{"formula": "SrHgInSe3", "sg": "P21/m", "case": "at 300 K", "xc": "ML-r2SCAN+rVV10", "lattice thermal diffusivity [mm²/s]": 0.46}
{"formula": "Ca2BiSbO6", "sg": "P21/c, No. 14", "case": "calculated at 300 K", "xc": "ML-r2SCAN meta-GGA", "lattice thermal diffusivity [mm²/s]": 1.05}
{"formula": "Rb2Zn2CdGeSe6", "sg": "P21/c, No. 14", "case": "calculated at 300 K", "xc": "ML-r2SCAN+rVV10", "lattice thermal diffusivity [mm²/s]": 0.296}
{"formula": "LiPaUO6", "sg": "C2/m, No. 12", "case": "calculated at 300 K", "xc": "ML-r2SCAN meta-GGA", "lattice thermal diffusivity [mm²/s]": 1.65}
{"formula": "Mg2AlGaH10", "sg": "Pccm, No. 49", "case": "calculated at 300 K", "xc": "ML-r2SCAN meta-GGA", "lattice thermal diffusivity [mm²/s]": 2.52}
{"formula": "CaInH5", "sg": "P21/c, No. 14", "case": "calculated at 300 K", "xc": "ML-r2SCAN meta-GGA", "lattice thermal diffusivity [mm²/s]": 1.13}
{"formula": "NaPdPS4", "sg": "I4/mcm, No. 140", "case": "calculated at 300 K", "xc": "ML-r2SCAN meta-GGA", "lattice thermal diffusivity [mm²/s]": 1.19}
{"formula": "BaYBSe4", "sg": "P-3m1, No. 164", "case": "calculated at 300 K", "xc": "ML-r2SCAN+rVV10", "lattice thermal diffusivity [mm²/s]": 0.71}
{"formula": "CaY4Ge3O13", "sg": "P63, No. 173", "case": "calculated at 300 K", "xc": "ML-r2SCAN meta-GGA", "lattice thermal diffusivity [mm²/s]": 0.52}
{"formula": "Tl7CuBiBCl16", "sg": "R3, No. 146", "case": "calculated at 300 K", "xc": "ML-r2SCAN meta-GGA", "lattice thermal diffusivity [mm²/s]": 0.280}
{"formula": "C11H6AgNO4", "sg": "P-1, No. 2", "case": "calculated at 300 K", "xc": "ML-r2SCAN meta-GGA", "lattice thermal diffusivity [mm²/s]": 0.86}
{"formula": "Rb3As(S2)4", "sg": "I-42m, No. 121", "case": "calculated at 300 K", "xc": "ML-r2SCAN meta-GGA", "lattice thermal diffusivity [mm²/s]": 0.325}
{"formula": "PtSn3O5", "sg": "P2/c, No. 13", "case": "calculated at 300 K", "xc": "ML-r2SCAN meta-GGA", "lattice thermal diffusivity [mm²/s]": 2.97}
{"formula": "Al10Mo3S2O30", "sg": "P42/mnm, No. 136", "case": "calculated at 300 K", "xc": "ML-r2SCAN meta-GGA", "lattice thermal diffusivity [mm²/s]": 4.2}
{"formula": "Li3TaS4", "sg": "P4212, No. 90", "case": "calculated at 300 K", "xc": "ML-r2SCAN+rVV10", "lattice thermal diffusivity [mm²/s]": 0.69}
{"formula": "Cs2LiNbSe4", "sg": "P-1, No. 2", "case": "calculated at 300 K", "xc": "ML-r2SCAN+rVV10", "lattice thermal diffusivity [mm²/s]": 0.374}
{"formula": "Li3GdAs2", "sg": "P-3m1", "case": "at 300 K", "xc": "ML-r2SCAN meta-GGA", "lattice thermal diffusivity [mm²/s]": 1.95}
{"formula": "PtOS", "sg": "C2/m, No. 12", "case": "calculated at 300 K", "xc": "ML-r2SCAN+rVV10", "lattice thermal diffusivity [mm²/s]": 37.1}
{"formula": "MgNbCdAgSnSe7", "sg": "I-4m2, No. 119", "case": "calculated at 300 K", "xc": "ML-r2SCAN+rVV10", "lattice thermal diffusivity [mm²/s]": 0.61}
{"formula": "SrMnO2", "sg": "I41/a, No. 88", "case": "calculated at 300 K", "xc": "ML-r2SCAN+U", "lattice thermal diffusivity [mm²/s]": 1.01}
{"formula": "Ag2GaBSe4", "sg": "I-4, No. 82", "case": "calculated at 300 K", "xc": "ML-r2SCAN+rVV10", "lattice thermal diffusivity [mm²/s]": 0.365}
{"formula": "AcHfAsO2", "sg": "P2/m, No. 10", "case": "calculated at 300 K", "xc": "ML-r2SCAN meta-GGA", "lattice thermal diffusivity [mm²/s]": 2.85}
{"formula": "Nd2HfSe5", "sg": "Pnma", "case": "at 300 K", "xc": "ML-r2SCAN meta-GGA", "lattice thermal diffusivity [mm²/s]": 1.12}
{"formula": "NaTmGeO4", "sg": "Pnma, No. 62", "case": "calculated at 300 K", "xc": "ML-r2SCAN meta-GGA", "lattice thermal diffusivity [mm²/s]": 2.15}
{"formula": "La6BeSn2S14", "sg": "P3", "case": "at 300 K", "xc": "ML-r2SCAN meta-GGA", "lattice thermal diffusivity [mm²/s]": 0.86}
{"formula": "RbHo2Ag3Te5", "sg": "Cmcm", "case": "at 300 K", "xc": "ML-r2SCAN+rVV10", "lattice thermal diffusivity [mm²/s]": 0.46}
{"formula": "Lu2Hf2B2RuS2O10", "sg": "Pmma, No. 51", "case": "calculated at 300 K", "xc": "ML-r2SCAN meta-GGA", "lattice thermal diffusivity [mm²/s]": 2.11}
{"formula": "Ag2Ta4O11", "sg": "Cc", "case": "at 300 K", "xc": "ML-r2SCAN meta-GGA", "lattice thermal diffusivity [mm²/s]": 0.54}
{"formula": "Hg7CuPd2O12", "sg": "C2", "case": "at 300 K", "xc": "ML-r2SCAN meta-GGA", "lattice thermal diffusivity [mm²/s]": 1.10}
{"formula": "Sr6GaAl(BO3)6", "sg": "R-3, No. 148", "case": "calculated at 300 K", "xc": "ML-r2SCAN meta-GGA", "lattice thermal diffusivity [mm²/s]": 1.38}
{"formula": "Sr2NbN3", "sg": "C2/c", "case": "at 300 K", "xc": "ML-r2SCAN meta-GGA", "lattice thermal diffusivity [mm²/s]": 1.17}
{"formula": "SiTeSe", "sg": "I41/acd, No. 142", "case": "calculated at 300 K", "xc": "ML-r2SCAN meta-GGA", "lattice thermal diffusivity [mm²/s]": 0.82}